Approximate values from a learned model

## LiZn2GaO4 [I-42m]
ML-r2SCAN results
energy separation ΔE to the next valence band: 0.01 eV

## K3Ag2F5 [I4/mmm]
ML-r2SCAN results
energy separation ΔE to the next valence band: 0.00 eV

## CsAuTiSe3 [C2/m]
ML-r2SCAN+rVV10 results
energy separation ΔE to the next valence band: 0.16 eV

## BaCu4Te3 [Pnma]
ML-r2SCAN results
energy separation ΔE to the next valence band: 0.01 eV